README: all listed values are machine-learned estimates of what the stated method would give and should not be cited as calculations or measurements. Some random noise has been added.

Result for an iron–ruthenium defect pair (Fe_Si–Ru_i) in zinc-blende SiGe (F-43m, cubic, an ordered alloy), surrogate hybrid DFT (HSE06) level, binding energy Eb for neutral defects (energy cost of separating the pair): 1.8 eV.
Surrogate hybrid DFT (HSE06) | a single B3V defect in silicon after capturing an interstitial scandium atom | interstitial detachment energy (cost of moving the added interstitial far from the cluster, all species neutral) | 4.5 eV
This section concerns a gallium–selenium defect pair (Ga(Si)–Se(Si)) in Si-I, whose pair binding energy (energy cost of separating the pair) for neutral defects in surrogate hybrid DFT (HSE06) is about 2.0 eV.
As for the complex formed when an interstitial chromium atom joins a complex of one vacancy and two N on adjoining lattice sites in Ge, the trapping energy (energy released when the neutral cluster binds one more neutral interstitial) with surrogate hybrid DFT (HSE06) comes out at 3.6 eV.
Note that the surrogate hybrid DFT (HSE06) binding energy Eb (neutral defects, positive means attraction) for the Se–Pt complex (Se_Ge–Pt_i) in α-Ge is 1.35 eV.
In the surrogate hybrid DFT (HSE06) description of the Re-Pd pair (Re_Ge–Pd_Ge) in zincblende SiGe (ordered alloy structure), the association energy (neutral pair from neutral constituents, isolated defects minus complex) is 0.54 eV.
The value we adopt for the surrogate hybrid DFT (HSE06) E<sub>b</sub> (energy released on pairing) for neutral pair from neutral constituents of Ta on Si's site next to interstitial N in zinc-blende SiGe (F-43m, an ordered alloy) is about 3.1 eV.
When interstitial oxygen added to a vacancy whose nearest neighbours include one Se in diamond cubic Si (Fd-3m) is treated with surrogate hybrid DFT (HSE06), the trapping energy (energy released when the neutral cluster binds one more neutral interstitial) is 2.5 eV.
At the surrogate hybrid DFT (HSE06) level, the stepwise interstitial binding energy for interstitial copper held at the vacancy-centred NV cluster in diamond-cubic germanium (remark: all defects neutral) is about 3.0 eV.
With surrogate hybrid DFT (HSE06), the E_bind (neutral defects, isolated defects minus complex) for the calcium-zinc pair (Ca_Ge–Zn_Ge) in zinc-blende SiGe (modeled as an ordered alloy) is 0.9 eV.
